These calculated values have been blurred a little, so none is exact.

In the case of N on O's site next to N on O's site in alpha-quartz GeO2 (P3121) (remark: the host may rearrange around N_O–N_O(+2)), the E_bind (> 0 is attractive) for N_O[+] + N_O[+] -> (N_O–N_O)[2+] from approximate HSE is 2.78 eV.
Estimated Φ_Bn shift for the arsenic impurity occupying silicon site 1 in plane 2, surrounded by 4 Si, at an amorphous Co0.50Si0.50 contact on silicon (sample 2) (approximate HSE06 + spin-orbit coupling): about -0.5 eV.
Method: approximate HSE; property: metastable transition level ε(0/-) measured down from the CBM; structure: a defect pair of a C-for-N substitution and a Si-for-B substitution in hexagonal BN; value: 0.88 eV.
The interfacial segregation energy relative to bulk InP obtained with approximate r²SCAN for Te in place of As or P at the interface of In0.5Al0.5As on InP(001) (1.43×10¹⁴ per cm²) is 0.09 eV.
Approximate HSE | Sn on Hf's site next to interstitial H in monoclinic HfO2 (P21/c) | E_bind (> 0 is attractive) for Sn_Hf[0] + H_i[+] -> (Sn_Hf–H_i)[+] | 0.03 eV
The approximate r²SCAN result for the migration barrier E_m in the [0 0 1] direction of Ru diffusing interstitially in corundum Al2O3 (+2 charge state) (remark: At the highest saddle the closed shell isn't the lowest electronic state) is about 4.41 eV.
Going by approximate r2SCAN+rVV10 with HSE06 band edges, the band offset CBM(PdS2) − CBM(PtSeTe) for a vertical PdS2/PtSeTe heterostructure of monolayers should be about 0.06 eV.
Approximate HSE transition level ε(4+/3+) measured from the VBM for a defect pair of a N-for-O substitution and a Si-for-In substitution in bixbyite In2O3: about 1.26 eV.
This section concerns a defect pair of a S-for-C substitution and F at an interstitial site in 4H-CSi, whose E_bind (> 0 is attractive) for S_C[2+] + F_i[+] -> (S_C–F_i)[3+] in approximate HSE is -0.28 eV.
Checked the approximate PBE0 E_bind (> 0 is attractive) for Sn_In[+] + V_Zn[0] -> (Sn_In–V_Zn)[+] for Sn on In's site next to a vacancy of Zn in InGaZnO4 (P2/m, an ordered alloy) (remark: the host may rearrange around Sn_In–v_Zn(+1); Sn_In–v_Zn can rearrange into a lower defect; the host may rearrange around v_Zn(0)) and got about 0.12 eV.
